Estimates, from a fitted model

Columns: ML-estimated fundamental gap [eV]; ML-estimated ion-clamped dielectric constant; ML-estimated static dielectric constant ε_s
Lu0.5Rh1.5O3 | 1.72 7.7 13
GaSi0.06P0.94 | 2.13 9.4 12
Sr3MgO4 | 5.39 3.41 13
AgCrSe4 | 0.53 12.7 16
Tl6Cu0.25Ni0.75Te2O10 | 2.30 5.4 20
GeTe0.5S0.5 | 0.85 14.5 22
Ga0.14TePb0.86 | 0.40 24.8 190
Na2Ba2Lu10H2O19 | 4.94 3.77 18
AuScBaS4 | 1.83 6.7 16
Zn3SbN | 0.54 13.7 27
Al0.7Eu0.3HO2 | 3.57 3.26 11
Bi4O5F2 | 3.01 4.91 31
Ca2.33Ho1.67Bi3 (I-43d) | 0.14 14.0 21
Cu2SnHgSe3O (Cm) | 0.75 10.4 17
Li2CdC3N2O5 | 4.64 2.74 6.5
CsSn0.74Ge0.26Br3 (Pm-3m) | 1.87 5.7 25